Properties predicted by machine learning for materials that may not exist.

Task: estimate the ML-r2SCAN result for an amorphous SiO$_2$–HfO$_2$ dielectric stack incorporating a layer of Sc–Ga–O with cation fractions of 75% Sc and 25% Ga (remark: a learned potential made the glass; this method failed a lab check; the HfO2 is largely crystalline).
Answer: threshold-voltage change (ΔV$_{TH}$) -0.092 V